Surrogate-model predictions

Within ML-HSE06, the nearest-neighbour configuration of one Te atom in place of a host C atom and the P_Si substitutional defect in 4H-SiC (remark: shallow levels aren't counted) is found to have a 0/-1 ionization level above the VBM of 3.12 eV.

The Be_Si-N_O pair in hafnon, HfSiO4 was studied in ML-predicted HSE06 (remark: shallow levels aren't counted), where its ε(-1/-2) − E_V equals 3.06 eV.

Within ML-estimated HSE06, a complex of interstitial manganese and interstitial manganese in wurtzite GaN [P63mc] (remark: shallow levels aren't counted) is found to have a ε(+4/+3) above the valence band maximum of 0.73 eV.

Within ML-estimated HSE06, B occupying one Si site immediately neighbouring a single Te atom replacing O in alpha-quartz SiO2 [P3221] (remark: shallow levels aren't counted) is found to have a 0/-1 level relative to the VBM of 3.96 eV.

Interstitial Li next to interstitial N in cubic InP [F-43m] was studied in ML-HSE06 (remark: shallow levels aren't counted), where its +1/0 charge-state transition energy above the VBM equals 0.4 eV.

Within ML-estimated HSE06, tantalum substituting for gallium beside a K_In substitution in crystalline InGaZnO4, with Ga and Zn ordered in rows (remark: shallow levels aren't counted) is found to have a ε(+1/0) − E_V of 0.52 eV.

Within ML-estimated HSE06, silicon on the oxygen site next to a silicon atom occupying a tin site in rutile SnO2 [P42/mnm] (remark: shallow levels aren't counted) is found to have a +2/0 level relative to the VBM of 2.51 eV.

Within estimated HSE06, substitutional Al on the Ti site next to substitutional Sn on the Ti site in anatase TiO2 (remark: shallow levels aren't counted) is found to have a location of ε(0/-1) above the valence band edge of 0.78 eV.

P on Hf's site next to Te on O's site in HfZrO4 [Pc] (an ordered alloy) was studied in surrogate HSE06 (remark: shallow levels aren't counted), where its +3/+1 level relative to the VBM equals 1.87 eV.

A nearest-neighbor pair of interstitial Ge and a Sb_Si substitution in zinc-blende SiGe (an ordered alloy) was studied in ML-HSE06 (remark: shallow levels aren't counted), where its transition level above valence band (+3/+1) equals 0.14 eV.

Within ML-predicted HSE06, interstitial Cl next to interstitial K in cuprite (Cu2O) (remark: shallow levels aren't counted) is found to have a position of the +2/+1 level above the VBM of 0.2 eV.

Substitutional Pd on the Si site with interstitial O as its nearest neighbour in diamond cubic Si [Fd-3m] was studied in estimated HSE06 (remark: shallow levels aren't counted), where its ε(0/-1) − E_V equals 0.94 eV.

Within ML-predicted HSE06, the nearest-neighbour pair of one As atom in place of a host O atom and a single La atom replacing Al in θ-Al2O3 (remark: shallow levels aren't counted) is found to have a transition level above valence band (+1/0) of 2.74 eV.

The As_Si-Li_Si pair in ZrSiO4 [I41/amd] was studied in surrogate HSE06 (remark: shallow levels aren't counted), where its ε(-2/-4) above the valence band maximum equals 5.4 eV.

Within ML-estimated HSE06, a complex of substitutional molybdenum on the hafnium sublattice and the hafnium vacancy in monoclinic HfO2 [P21/c] (remark: shallow levels aren't counted) is found to have a ε(+1/-2) above the valence band maximum of 1.53 eV.

Within estimated HSE06, Nb on Mg's site next to interstitial Mn in rock-salt MgO (remark: shallow levels aren't counted) is found to have a transition level above valence band (+3/+2) of 3.01 eV.